ML-r2SCAN+rVV10 predicts that Pnma ZrPtGe(100) on Fm-3m Li3Sb(100), fit 3 (remark: this method failed a lab check) has an ideal work of separation of 2.24 J m-2.

ML-r2SCAN+rVV10 gives a film of tetragonal NbPd₃(001) on tetragonal copper tungsten sulfide (001) (remark: this method failed a lab check) an ideal work of separation of 1.89 J m-2.

ML-r2SCAN+rVV10 predicts that a film of orthorhombic SrN₆(001) on orthorhombic CsS(101) (remark: this method failed a lab check) has an ideal work of separation of 0.30 J m-2.

ML-r2SCAN+rVV10 gives a film of tetragonal potassium azide (001) on orthorhombic ruthenium diphosphide (010) (remark: this method failed a lab check) an ideal work of separation of 0.58 J m-2.

ML-r2SCAN+rVV10 predicts that P4/mmm FePd(001) on Pnna BiNbO4(010) (remark: this method failed a lab check) has an ideal work of separation of 1.47 J m-2.

ML-r2SCAN+rVV10 predicts that a film of fcc silver(100) on monoclinic XeF₃(101̄) (remark: this method failed a lab check) has an ideal work of separation of 1.43 J m-2.

ML-r2SCAN+rVV10 gives a film of β-Mo₂N(001) on cubic gallium arsenide (100) (remark: this method failed a lab check) an ideal work of separation of 2.33 J m-2.

ML-r2SCAN+rVV10 gives Pnma CuSbS2(001) on P63/mmc InSe(0001) (remark: this method failed a lab check) an ideal work of separation of 0.26 J m-2.

ML-r2SCAN+rVV10 gives a film of tetragonal lead chlorofluoride (001) on tetragonal TaMoN(001) (remark: this method failed a lab check) an ideal work of separation of 0.77 J m-2.

ML-r2SCAN+rVV10 predicts that a film of fcc gold(111) on tetragonal calcium molybdate (101) (remark: this method failed a lab check) has an ideal work of separation of 0.52 J m-2.

ML-r2SCAN+rVV10 predicts that a film of cubic potassium zinc fluoride (100) on tetragonal Ti₅Si₄(001) (remark: this method failed a lab check) has an ideal work of separation of 2.11 J m-2.

ML-r2SCAN+rVV10 predicts that a film of orthorhombic Ir₃Si₄(100) on kesterite CZTS(001), lattice match 2 (remark: this method failed a lab check) has an ideal work of separation of 2.10 J m-2.

ML-r2SCAN+rVV10 predicts that a film of β-W(111) on cubic tantalum nitride (100) (remark: this method failed a lab check) has an ideal work of separation of 4.31 J m-2.

ML-r2SCAN+rVV10 gives I-4 BPO4(100) on Fm-3m Na2O(111) (remark: this method failed a lab check) an ideal work of separation of 0.25 J m-2.

ML-r2SCAN+rVV10 predicts that Fd-3m Lu2Ti2O7(110) on F-43m BN(110) (remark: this method failed a lab check) has an ideal work of separation of 1.31 J m-2.

ML-r2SCAN+rVV10 gives a film of orthorhombic Ru₂Si(001) on B2 VTc(100) (remark: this method failed a lab check) an ideal work of separation of 5.29 J m-2.

ML-r2SCAN+rVV10 gives P6/mmm YGa2(10-11) on P61 In2Se3(10-10) (remark: this method failed a lab check) an ideal work of separation of 1.20 J m-2.

ML-r2SCAN+rVV10 gives a film of trigonal Cs₂PtC₂(101̄0) on rutile ruthenium dioxide (100) (remark: this method failed a lab check) an ideal work of separation of 0.68 J m-2.

ML-r2SCAN+rVV10 gives a film of β-PbF₂(111) on cubic tin telluride (110) (remark: this method failed a lab check) an ideal work of separation of 0.39 J m-2.

ML-r2SCAN+rVV10 predicts that a film of fcc silver(100) on orthorhombic HfGeTe₄(010) (remark: this method failed a lab check) has an ideal work of separation of 0.74 J m-2.

ML-r2SCAN+rVV10 predicts that a film of cubic silicon(100) on tetragonal zinc phosphide (101) (remark: this method failed a lab check) has an ideal work of separation of 1.61 J m-2.

ML-r2SCAN+rVV10 predicts that a film of hexagonal AuSn(101̄0) on cubic zinc sulfide (110) (remark: this method failed a lab check) has an ideal work of separation of 0.49 J m-2.

ML-r2SCAN+rVV10 predicts that a film of fcc copper(111) on tetragonal copper indium sulfide (101), lattice match 2 (remark: this method failed a lab check) has an ideal work of separation of 1.45 J m-2.

ML-r2SCAN+rVV10 predicts that I4/mmm In(001) on P31c Si3N4(10-10), fit 2 (remark: this method failed a lab check) has an ideal work of separation of 1.60 J m-2.